Estimates, from a fitted model

Table. ML-estimated hardness [GPa].
Ba2Co3I10: 0.99
Ru0.99Ni0.01: 3.32
La0.1Sr0.9B6: 29.4
Ti4Nb3: 2.94
CuBiO2: 2.72
BaFe2As2O7: 3.91
Ni3Mo2O9: 6.3
V0.12Nb0.88C [Fm-3m]: 33.3
Mg5.9Ni21B0.1Ru1.65: 3.68
Nb2VIr2In: 6.5
K2Cr3Bi3Se10: 1.54
AlP2: 7.7
HfCuTi [Im-3m]: 3.56
Ba2CaMg3Sb4: 2.82
Yb13Se2: 0.63
PtSnNiIr: 3.73